Machine-learning estimates, not calculations

When Fd-3m ZrW2(111) on Pm-3m HoTl(110) is calculated with estimated r2SCAN+rVV10, the work of separation is 3.53 J/m².
We ran estimated r2SCAN+rVV10 on Fm-3m AgBr (110) on I-4 ZnAl2Te4 (100) and found that its work of separation is 0.42 J/m².
When Pm-3m NbO (100) on Fm-3m ErAs (100) is calculated with estimated r2SCAN+rVV10, the work of separation is 2.74 J/m².
We ran estimated r2SCAN+rVV10 on P-62m CaP (10-10) on Cmce P (010) and found that its work of separation is 0.96 J/m².
We ran estimated r2SCAN+rVV10 on P4/mbm Nb3Si2(100) on Fd-3m HfMo2(100) and found that its work of separation is 4.79 J/m².
When Fd-3m HfW2(111) on P63mc AlN(0001)B is calculated with estimated r2SCAN+rVV10 (remark: this method failed a lab check: work of separation), the work of separation is 3.86 J/m².
When Pm-3m KMgH3(110) on P63/mmc YSF(10-10) is calculated with estimated r2SCAN+rVV10, the work of separation is 0.69 J/m².
When I4/mcm Ir3Si (101) on P6/mmm NbAu2 (10-10) is calculated with estimated r2SCAN+rVV10, the work of separation is 5.6 J/m².
When I4/mcm Ta2Ni (110) on R-3m CuCrO2 (1-102) is calculated with estimated r2SCAN+rVV10 (remark: this method failed a lab check: work of separation), the work of separation is 3.05 J/m².
When Ia-3 Dy2O3 (110) on P4_2/nmc ZrO2 (001) is calculated with estimated r2SCAN+rVV10, the work of separation is 1.65 J/m².
We ran estimated r2SCAN+rVV10 on Fm-3m ScS (100) on P-3m1 CaMg2N2 (0001) (remark: this method failed a lab check: work of separation) and found that its work of separation is 0.69 J/m².
We ran estimated r2SCAN+rVV10 on P-3m1 Ag2F (10-10) on Pbam PbZrO3 (001) (remark: this method failed a lab check: work of separation) and found that its work of separation is 1.39 J/m².
When Pm-3m SrMg (100) on Pm-3m Sr3SnO (100) is calculated with estimated r2SCAN+rVV10, the work of separation is 1.27 J/m².
When Fm-3m LaH2 (110) on Pm-3m ScF3 (110) is calculated with estimated r2SCAN+rVV10 (remark: this method failed a lab check: work of separation), the work of separation is 0.9 J/m².
We ran estimated r2SCAN+rVV10 on I41/amd Zr9S2(001) on P4/mmm CoPt(001) and found that its work of separation is 4.63 J/m².
When Pm-3m BaMoO3 (110) on Fm-3m RbBr (110) is calculated with estimated r2SCAN+rVV10 (remark: this method failed a lab check: work of separation), the work of separation is 0.66 J/m².
We ran estimated r2SCAN+rVV10 on C2/m Ta2Te3 (20-1) on P-3m1 Zr5Te6 (10-11) and found that its work of separation is 0.34 J/m².
When Sc(0001) on BeO(11−20) (wurtzite structure) is calculated with estimated r2SCAN+rVV10 (remark: this method failed a lab check: a work of adhesion's change between two substrates), the work of separation is 1.27 J/m².
When the Sr (111)/Li2SiO3 (100) interface is calculated with estimated r2SCAN+rVV10 (remark: this method failed a lab check: a work of adhesion's change between two substrates), the work of separation is 0.42 J/m².
We ran estimated r2SCAN+rVV10 on Fm-3m NaBr(100) on P63/mmc InGaO3(11-20) and found that its work of separation is 0.92 J/m².
We ran estimated r2SCAN+rVV10 on Cmcm CaAg (010) on R-3 CaMgC2O6 (10-14) (remark: this method failed a lab check: work of separation) and found that its work of separation is 0.9 J/m².
We ran estimated r2SCAN+rVV10 on P4/mmm NbIr (101) on I4_1/a HfGeO4 (001) (remark: this method failed a lab check: work of separation) and found that its work of separation is 2.1 J/m².
We ran estimated r2SCAN+rVV10 on Pnma TiB (210) on I4/mmm Rb2CaH4 (001) (remark: this method failed a lab check: work of separation) and found that its work of separation is 0.9 J/m².
When Cmcm Fe3Al2Si4(010) on P63/mmc Zr(0001) is calculated with estimated r2SCAN+rVV10, the work of separation is 3.49 J/m².
When Pnnm FeP2 (101) on Fd-3m MgAl2O4 (100) is calculated with estimated r2SCAN+rVV10, the work of separation is 1.77 J/m².
When C2/c Cu6Sn5 (100) on R-3 BaSnF6 (01-12) is calculated with estimated r2SCAN+rVV10 (remark: this method failed a lab check: work of separation), the work of separation is 0.59 J/m².
When I4/mcm Zr2Si (101) on I-42d AgAlSe2 (101) is calculated with estimated r2SCAN+rVV10 (remark: this method failed a lab check: work of separation), the work of separation is 2.03 J/m².
We ran estimated r2SCAN+rVV10 on Cmcm ZrSi (001) on C2/m TaTe2 (20-1) and found that its work of separation is 1.05 J/m².
We ran estimated r2SCAN+rVV10 on Pm-3m RuAl (111) on R-3c Ti2O3 (0001) and found that its work of separation is 3.16 J/m².
We ran estimated r2SCAN+rVV10 on C2/c Ba2ZnO3 (001) on Pnma SrHfO3 (010) and found that its work of separation is 1.81 J/m².
When P6/mmm SrPd5 (10-10) on I4/mmm WSi2 (001) is calculated with estimated r2SCAN+rVV10, the work of separation is 4.19 J/m².
We ran estimated r2SCAN+rVV10 on I4/mmm Na3PaF8 (110) on I4_1/amd TiO2 (101) and found that its work of separation is 0.49 J/m².